GdTaO3 (space group Ima2), Ta on Gd's site, in the growth that favours it most by ML-r2SCAN with HSE06 band edges (remark: further charges may be stable) -> formation energy for EF in the middle of the band gap 2.49 eV
Nd8YCr7O24 (space group P-1) by ML-r2SCAN+U -> incompressibility 189 GPa
PdPt4Cu4 (105) surface (space group I4/mmm) by ML-DFT (r2SCAN) -> E_vac − EF 5.21 eV
a-SiO2/(Ba,Ga)Ox/a-HfO2 (Ba:Ga = 75:25 in the interlayer) by ML-DFT (r2SCAN) (remark: a learned potential made the glass; this method failed a lab check; the HfO2 is largely crystalline) -> Vt shift -1.064 V
Ge-doped Pd at 550 K by ML-DFT (r2SCAN) -> ΔG_seg at grain boundaries -0.61 eV
MgZn3O4 (space group Pmn21), Na on Zn's site, in the growth that favours it most by ML-r2SCAN with HSE06 band edges (remark: further charges may be stable) -> formation energy for EF in the middle of the band gap 1.12 eV
Ca4Al3Ge4As7P4 (space group P21/m) by ML-DFT (r2SCAN) -> ε(0) 17.5
RbSb2Se4 (space group P-1) by ML-r2SCAN+rVV10 -> directionally averaged lattice thermal conductivity κl at room temperature for a monoisotopic composition (Peierls–Boltzmann equation, r2SCAN) 0.62 W m-1 K-1